Learned estimates of DFT results for possibly hypothetical materials (not first-principles results)

## P4Sn3 [P-43m]
ML-r2SCAN+rVV10 and r2SCAN results
magnitude of the hydrostatic piezoelectric coefficient dh: 0.01 pC/N

## SrPdZrSe3 [P21/m]
ML-r2SCAN+rVV10 results
interband part of Im ε(ω) at a photon energy of 0.75 eV: 1.64